Values estimated by a neural network for possibly hypothetical materials (not first-principles results).

According to ML-r²SCAN, crystalline RhZr on amorphous ZrO2 with 7 O/nm² between them (remark: a learned potential made the glass) has an unrelaxed W_sep of 3.81 J/m2.

At the ML-r²SCAN level, CoGe₅Rh₆ (space group Immm) shows an estimated bandgap energy of 0.00 eV.

At the ML-r²SCAN+rVV10 level, PtGeSeS2 (space group P21) shows a formation energy from the elements of -0.43 eV per atom.

According to ML-r²SCAN, Te in Mo at 600 K has a free energy of solute segregation to grain boundaries of -1.36 eV.